Calculated results with some random noise added

Q: What does approximate HSE06 give for a complex of substitutional S on the Si sublattice and interstitial Cl in silicon?
A: The binding energy (positive if they attract) (S_Si(0) + Cl_i(+1) → S_Si–Cl_i(+1)) is 1.87 eV.

Q: What does approximate HSE06 give for C on O's site next to Y on Hf's site in HfZrO4 (space group Pc) (an ordered alloy)?
A: The defect-pair binding energy for C_O(-2) + Y_Hf(-1) → C_O–Y_Hf(-3) is -0.79 eV.

Q: What does approximate HSE06 give for the 1NN complex of one W atom in place of a host In atom with the Hf-on-In substitution in InGaZnO4 (space group P2/m) (an ordered alloy) (remark: Hf_In–W_In(+4) may not be converged; W_In(+3) may not be converged)?
A: The binding energy (Fermi level at the valence band's top) is -0.51 eV.

Q: What does approximate HSE06 give for the Al_Hf-Y_Hf complex in polar orthorhombic HfO2 (remark: the host may rearrange around Al_Hf–Y_Hf(+2); the host may rearrange around Al_Hf(+1); the host may rearrange around Y_Hf(+1))?
A: The binding energy evaluated at the host's own trapped hole's level is 1.49 eV.

Q: What does approximate HSE06 give for one N atom in place of a host P atom next to the O-on-P substitution in cubic GaP?
A: The neutral complex dissociation energy is -0.04 eV.

Q: What does approximate HSE06 give for a complex of Al substituting for B and C substituting for B at nearest-neighbour separation in bulk hexagonal BN?
A: The binding energy (positive if they attract) (Al_B(0) + C_B(+1) → Al_B–C_B(+1)) is 0.35 eV.

Task: estimate the approximate HSE06 result for the O vacancy paired with the O vacancy in α-quartz SiO2 (remark: v_O–v_O(+2) may not be converged).
Answer: binding energy for v_O(0) + v_O(+2) → v_O–v_O(+2) 1.28 eV

Task: estimate the approximate HSE06 result for P on Si's site next to P on Si's site in Si2N2O (space group Cmc21).
Answer: binding energy (Fermi level at the valence band's top) -0.82 eV

Task: estimate the approximate HSE06 result for In on Zn's site next to Li on Zn's site in wurtzite ZnO (remark: a level of Li_Zn(0) may be missing; Li_Zn probably holds its hole too weakly here).
Answer: neutral complex dissociation energy 2.62 eV

Task: estimate the approximate HSE06 result for Sn substituting for In beside C on the O site in bixbyite In2O3 (space group Ia-3).
Answer: binding energy of the 0 complex 0.62 eV

Task: estimate the approximate HSE06 result for a complex of Fe replacing a Ga atom and a S_N substitution in wurtzite GaN.
Answer: fixed-charge binding energy (q = 0) 0.97 eV

Task: estimate the approximate HSE06 result for Cl on O's site next to Cl on O's site in beta-Ga2O3.
Answer: neutral-state association energy -0.22 eV

Task: estimate the approximate HSE06 result for interstitial H beside F replacing an O atom in zircon-type HfSiO4.
Answer: stabilization energy of the pair in F_O(+1) + H_i(+1) → F_O–H_i(+2) -0.2 eV

Task: estimate the approximate HSE06 result for the N_O substitutional defect with a single Y atom replacing Sn as its nearest neighbour in α-SnO (space group P4/nmm) (remark: N_O–Y_Sn(0) has rearranged away from the named sites).
Answer: binding energy in the neutral charge state 0.24 eV

Q: What does approximate HSE06 give for the Si-on-Al substitution as a nearest neighbour of the Hf-on-Al substitution in rhombohedral LaAlO3?
A: The neutral complex dissociation energy is -0.57 eV.

Task: estimate the approximate HSE06 result for the Mg_Si-C_i pair in 4H-SiC (space group P63mc) (remark: Mg_Si–C_i can rearrange into a lower defect).
Answer: binding energy of the +1 complex 2.43 eV